Estimates, from a fitted model

ML-estimated shear modulus of Ga2MgGeO6 at 300 K: 75 GPa

ML-estimated shear modulus of PdMnF6 at 300 K: 20.4 GPa

ML-estimated shear modulus of MnTmCa at 300 K: 25.1 GPa

ML-estimated shear modulus of Nd2SrGa2S7 at 300 K: 29.5 GPa

ML-estimated shear modulus of Al2In4Na3SbP6 at 300 K: 15.9 GPa